Compound  Theory  Interfacial dipole [eV]
tetragonal PbTiO3(100) covered by hexagonal Be(0001)  ML-r2SCAN+rVV10  1.55
wurtz-kesterite Ag2ZnSiS4(010) covered by tetragonal AlInAs2(100) [zincblende (110)]  ML-r2SCAN+rVV10  -0.21
P63mc BeO(10-10) on F-43m BAs(111)B  ML-r2SCAN+rVV10  -1.41
tetragonal AgIn5Se8(001) covered by orthorhombic Sb2S3(100)  ML-r2SCAN+rVV10  -0.27
tetragonal BaS3(100) covered by hexagonal K3Bi(10-11), fit 2  ML-r2SCAN+rVV10  -1.83
tetragonal XeF2(101) covered by rhombohedral Pd20Te7(01-12)  ML-r2SCAN+rVV10  -1.17
Pnnm PtO2(110) on I4/mmm Sr4As2O(101), fit 2  ML-r2SCAN+rVV10  4.36
P21/m HfS3(001) on Fd-3m Ge(111), fit 2  ML-r2SCAN+rVV10  0.44
cubic La2Hf2O7(110) covered by cementite-type Cr3C(011)  ML-r2SCAN+rVV10  1.74
orthorhombic Ag3PS4(110) covered by tetragonal LaOF(101)  ML-r2SCAN+rVV10  -0.68
Pnma LaInO3(100) on F-43m SiGe(110)  ML-r2SCAN+rVV10  -1.65
rhombohedral CdCl2(0001) covered by tetragonal Ba4As2O(001)  ML-r2SCAN+rVV10  -0.82
orthorhombic SrGd2O4(100) covered by trigonal SrMg2N2(0001), fit 3  ML-r2SCAN+rVV10  1.12
orthorhombic Zn2SnO4(100) [spinel (110)] covered by tetragonal PrSF(001)  ML-r2SCAN+rVV10  0.32
cubic Cs2PbCl6(111) covered by hexagonal GaN(11-20)  ML-r2SCAN+rVV10  0.27
trigonal BaMg2Sb2(0001) covered by rutile IrO2(100)  ML-r2SCAN+rVV10  2.45
Pca21 PtGeSe(010) on P-4m2 InGaSb2(001) [zincblende (100)]  ML-r2SCAN+rVV10  1.01
orthorhombic LiC(011) covered by cubic RbCl(100)  ML-r2SCAN+rVV10  -0.51
rhombohedral ZnGeO3(0001) covered by tetragonal TiAl3(112)  ML-r2SCAN+rVV10  0.70
Fm-3m Al(110) on Pnma LaAsTe(001)  ML-r2SCAN+rVV10  0.34
orthorhombic Ag2O3(010) covered by fcc Ni(100)  ML-r2SCAN+rVV10  -1.28
F-43m ScPdSb(100) on I-42d CuAlTe2(001), fit 2  ML-r2SCAN+rVV10  -1.22
F-43m GaAs(100) on P4/nmm PrOBr(001)  ML-r2SCAN+rVV10  0.31
P-43m Cu3TaS4(110) on I-42d CuInSe2(101)  ML-r2SCAN+rVV10  -0.29